ML-r2SCAN gives amorphous AlSrSiOx (Al:Sr:Si = 70:22:8) (remark: a learned potential made the glass) a predicted band gap (tail states included) of 4.06 eV.
ML-r²SCAN+D3 predicts that amorphous Ge43Si12Se45 (remark: a learned potential made the glass) has a predicted energy gap excluding band tails of 1.42 eV.
ML-HSE06 gives amorphous AlSiYOx (Al:Si:Y = 47:42:11) (remark: a learned potential made the glass) a predicted band gap (tail states included) of 5.65 eV.
ML-r2SCAN gives amorphous SrSiScOx (Sr:Si:Sc = 61:31:8) (remark: a learned potential made the glass) a predicted band gap (tail states included) of 3.88 eV.
ML-HSE06 gives amorphous Ti-Si-Sr-O-N (cation ratio Ti:Si:Sr = 45:42:13, N/(N+O) = 0.06) (remark: a learned potential made the glass) a predicted band gap (tail states included) of 3.89 eV.
ML-r²SCAN+D3 gives amorphous Ge–Si–Sb–Te–S (15 at.% Ge, 8 at.% Si, 6 at.% Sb, 25 at.% Te and 46 at.% S) (remark: a learned potential made the glass) a predicted energy gap excluding band tails of 1.60 eV.
ML-HSE06 gives amorphous Ga23Se77 (remark: a learned potential made the glass) a predicted energy gap excluding band tails of 1.86 eV.
ML-r2SCAN predicts that amorphous YAlSiMgOx (Y:Al:Si:Mg = 50:34:11:5) (remark: a learned potential made the glass) has a predicted band gap (tail states included) of 4.28 eV.
ML-r²SCAN+D3 predicts that amorphous Ge–Si–Te–Se (17 at.% Ge, 10 at.% Si, 13 at.% Te and 60 at.% Se) (remark: a learned potential made the glass) has a predicted energy gap excluding band tails of 1.61 eV.
ML-r²SCAN+D3 predicts that amorphous Ge–Si–Se (20 at.% Ge, 4 at.% Si and 76 at.% Se) (remark: a learned potential made the glass) has a predicted energy gap excluding band tails of 1.80 eV.
ML-HSE06 predicts that amorphous Ge–Si–Sb–Te–S (19 at.% Ge, 3 at.% Si, 4 at.% Sb, 15 at.% Te and 59 at.% S) (remark: a learned potential made the glass) has a predicted energy gap excluding band tails of 2.41 eV.
ML-r²SCAN+D3 predicts that amorphous As–Sb–Se (7 at.% As, 21 at.% Sb and 72 at.% Se) (remark: a learned potential made the glass) has a predicted energy gap excluding band tails of 1.12 eV.
ML-r²SCAN+D3 predicts that amorphous Si–As–Te (20 at.% Si, 12 at.% As and 68 at.% Te) (remark: a learned potential made the glass) has a predicted energy gap excluding band tails of 1.17 eV.
ML-HSE06 predicts that amorphous Si-La-O-N (cation ratio Si:La = 63:37, N/(N+O) = 0.29) (remark: a learned potential made the glass) has a predicted band gap (tail states included) of 4.39 eV.
ML-r2SCAN gives amorphous Si-Al-Sc-O-N (cation ratio Si:Al:Sc = 67:23:10, N/(N+O) = 0.1) (remark: a learned potential made the glass) a predicted band gap (tail states included) of 3.69 eV.
ML-r2SCAN gives amorphous Si-Sr-O-N (cation ratio Si:Sr = 88:12, N/(N+O) = 0.35) (remark: a learned potential made the glass) a predicted band gap (tail states included) of 3.44 eV.
ML-r²SCAN+D3 predicts that amorphous Ga–Ge–Si–Te–Se (15 at.% Ga, 20 at.% Ge, 12 at.% Si, 46 at.% Te and 7 at.% Se) (remark: a learned potential made the glass) has a predicted energy gap excluding band tails of 1.24 eV.
ML-r²SCAN+D3 predicts that amorphous As55Te45 (remark: a learned potential made the glass) has a predicted energy gap excluding band tails of 1.03 eV.
ML-r²SCAN+D3 predicts that amorphous Ga–Ge–As–Te–Se (20 at.% Ga, 16 at.% Ge, 25 at.% As, 30 at.% Te and 9 at.% Se) (remark: a learned potential made the glass) has a predicted energy gap excluding band tails of 1.28 eV.
ML-r²SCAN+D3 gives amorphous Si–Te–Se (29 at.% Si, 39 at.% Te and 32 at.% Se) (remark: a learned potential made the glass) a predicted energy gap excluding band tails of 1.64 eV.
ML-r²SCAN+D3 gives amorphous Se33Sb15As6Te46 (remark: a learned potential made the glass) a predicted energy gap excluding band tails of 0.99 eV.
ML-r²SCAN+D3 gives amorphous Ge–Si–Sb–S (8 at.% Ge, 14 at.% Si, 27 at.% Sb and 51 at.% S) (remark: a learned potential made the glass) a predicted energy gap excluding band tails of 1.75 eV.
ML-HSE06 predicts that amorphous gallium yttrium oxide (Ga0.81Y0.19O1.5) (remark: a learned potential made the glass) has a predicted band gap (tail states included) of 4.33 eV.
ML-HSE06 gives amorphous Y57Si31Ta12 oxynitride with 12% N (remark: a learned potential made the glass) a predicted band gap (tail states included) of 4.52 eV.